Estimates from a network trained on simulations for possibly hypothetical materials:

With ML-r2SCAN, we obtain for MgMnGe3 in P63/mmc a states at the Fermi level of 0.29 per eV per atom.
Calculations on AlTi₁₅O₃₂ in Pm with ML-r2SCAN+U yield a density of 3.8 g/cm³.
Calculations on SrLaP in P213 with ML-r2SCAN yield a reflectance (550 nm) of 27 %.
With ML-r2SCAN+U, we obtain for Sr4Mo3O10 in I4/mmm a reflectance (633 nm) of 41 %.
Calculations on Ti₄ZrO₅ in I4/m with ML-r2SCAN yield a net magnetic moment of 0.00 μB per atom.
Calculations on CoAl(110) on Sr-ended SrZrO3(010) (orthorhombic perovskite structure) with ML-r2SCAN+rVV10 yield a spacing of 2.5 Å.
Calculations on B₂Ag₂O₂TeS in P4mm with ML-r2SCAN yield a highest polar longitudinal frequency of 1220 cm-1.
Calculations on LiBi2Sb3O11 in Pn-3 with ML-r2SCAN + SOC yield a valence spin splitting coefficient α of 0.000 eV Å.
With ML-HSE06+D3, we obtain for ScAs₃Se₆ in P1 a net magnetic moment of 0.00 μB per atom.
Calculations on ScZrBi in I4/mmm with ML-r2SCAN yield a cohesive energy of 4.6 eV/atom.
With ML-r2SCAN, we obtain for V₂Fe₄GeSn in P4/mmm a largest spin moment within a sphere of 2.2 μB.
With ML-HSEsol, we obtain for Zn₄HgCd₁₁Te₁₆ in I4̄2m a predicted band gap with spin-orbit coupling of 1.3 eV.